Machine-learned estimates follow: all values approximate what the named method would give, and none is a calculation or measurement. Some random noise has been added.

For Ca(111) on B-ended W2B(001) (CuAl2 structure) with 9.7e14 O atoms per square centimetre between them (remark: not checked against measurements), the separation energy per unit area (after relaxation, impurity kept on the side that minimizes the energy) expected from estimated r2SCAN is 0.0 J/m2.
The estimated r2SCAN functional places the solute segregation energy (energy with the dopant at its preferred interface site less that with it in the semiconductor) for the HfGe2/Si(110) heterointerface hosting one In atom in place of a host Si atom (remark: an idealized interface) at -1.5 eV.
For an overlayer of Co(0001) on baddeleyite-type ZrO2(001) with O at a coverage of 0.40 ML at the buried interface (remark: not checked against measurements), the relaxed separation energy per unit area at the estimated r2SCAN level of theory is 0.8 J/m².
Turning to one Ga atom in place of a host Si atom at an interface site in the HfSn/Si(001) stack (remark: an idealized interface), the estimated r2SCAN solute segregation energy (energy with the dopant at its preferred interface site less that with it in the semiconductor) amounts to about -1.1 eV.
With exchange and correlation described by estimated HSE06, the neutral binding energy (referenced to the two isolated neutral defects, positive if pairing is favoured) for the C-on-S substitution with a single Zr interstitial as its nearest neighbour in MoS2 (P63/mmc) is about 2.87 eV.
For the segregation energy (dopant energy at the best interface site minus that inside the semiconductor) for the Mn interstitial at the interface between Hf3Si2 (U3Si2 type) and Si(111) (remark: an idealized interface), the estimated r2SCAN value is -2.3 eV.
Using estimated HSE06, we find that the interstitial trapping energy for a complex of one vacancy and two Te on adjoining lattice sites in Si (Fd-3m) with an extra Ti atom between lattice sites attached (remark: all defects neutral) is 1.74 eV.
Going by estimated HSE06, the pair binding strength (energy by which the neutral pair lies below its separate neutral constituents) for P substituting for Sb immediately neighbouring a single Sn atom replacing Ga in GaSb (F-43m) should be 0.6 eV.
Applied to an overlayer of Mo(110) on β-gallia-type Ga2O3(100) with C impurities at 8.5e14 cm⁻² at the buried interface (remark: not checked against measurements), estimated r2SCAN gives the interfacial work of separation as 0.71 J/m².
For the relaxed separation work of Bi(0001) bonded to Ta-ended aluminium diboride-type TaB2(0001) with B impurities at 8.9e14 cm⁻² in between (remark: not checked against measurements), estimated r2SCAN yields 1.5 J/m2.
Estimated HSE06 | the Cu-on-Si substitution immediately neighbouring the V_Ge defect in SiGe | pair binding energy (energy of the isolated neutral defects minus that of the neutral pair) | 1.1 eV
The estimated HSE06 functional places the sequential binding energy (energy with which the preformed neutral cluster holds one further neutral interstitial) for the SeV cluster in Si after capturing interstitial Au at about 5.3 eV.
The estimated r2SCAN result for the interface segregation energy of an interstitial Cu atom at the boundary between Ge(111) and a film of Ni2Si (remark: an idealized interface) is about -1.93 eV.
Turning to a single S interstitial at the interface between TaGe2 (CrSi2 type) and Ge(111) (remark: an idealized interface), the estimated r2SCAN segregation energy (minimum dopant energy over interface sites minus its energy within the semiconductor) amounts to -2.71 eV.
For substitutional Te on the Si site at the boundary between Si(001) and a film of Ni3Ge (remark: an idealized interface), the estimated r2SCAN bulk-to-interface transfer energy (dopant energy at the best interface site minus that in the semiconductor) is -1.45 eV.
Estimated HSE06 puts the pair dissociation energy (energy needed to split the neutral pair into isolated neutral defects) for one Zr atom in place of a host Sn atom as a nearest neighbour of one Zr atom in an interstitial position in SnO2 (P42/mnm) at 0.33 eV.
If estimated HSE06 is used for the 1NN complex of Pt at a site normally held by Si with Zr at an interstitial site in silicon, the resulting pairing energy (isolated neutral defects minus neutral pair, positive if bound) is 1.84 eV.
